A machine-learned model estimated all of the following values to approximate the stated functional; they are not calculations or measurements. Some random noise has been added.

Estimated HSE06 hybrid DFT | the defect in diamond-cubic Ge made by adding an interstitial O atom to a vacancy decorated with two Al on adjacent substitutional sites (remark: all defects neutral) | incremental interstitial binding energy | about 3.4 eV
The value we adopt for the estimated HSE06 hybrid DFT pair binding energy for neutral defects (energy cost of separating the pair) of Al_i-As_Ge in zinc-blende Si0.5Ge0.5 (ordered alloy structure) is 0.4 eV.
For a pair made of silicon-site magnesium and germanium-site scandium in zinc-blende SiGe (F-43m, alloy with ordered site occupancy), estimated HSE06 hybrid DFT gives the pair binding energy (energy cost of separating the pair) for neutral pair from neutral constituents as about 1.5 eV.
The short answer is that the estimated HSE06 hybrid DFT interstitial trapping energy (energy before capture minus energy after, neutral charge states throughout) for an extra Pt atom between lattice sites added to the As2V cluster in diamond-cubic Ge (Fd-3m, no. 227) is 3.2 eV.
This section concerns the B_Ge–Se_Ge center in diamond-cubic Ge, whose binding energy of the complex (energy cost of separating the pair) for neutral pair from neutral constituents in estimated HSE06 hybrid DFT is about 1.16 eV.
If estimated HSE06 hybrid DFT is used for the complex formed by a strontium-for-silicon substitution and an iron-for-germanium substitution in zinc-blende GeSi (F-43m, an ordered alloy), the resulting binding energy (positive if they attract) (between neutral defects) is 1.96 eV.
According to estimated HSE06 hybrid DFT, the E_bind (isolated defects minus complex) for neutral pair from neutral constituents for interstitial B next to interstitial Zr in diamond cubic Si (Fd-3m) equals 1.5 eV.
What does estimated HSE06 hybrid DFT give for the interstitial trapping energy of the vacancy-centred As4V cluster in α-germanium after capturing the Mo interstitial (remark: all defects neutral)? 1.9 eV.
In this work, the binding energy of the complex for neutral defects (energy released on pairing) for a $\mathrm{Va_{Si}}$-$\mathrm{Fe_{i}}$ pair in zinc blende SiGe (F-43m, an ordered alloy) at the estimated HSE06 hybrid DFT level is 3.20 eV.
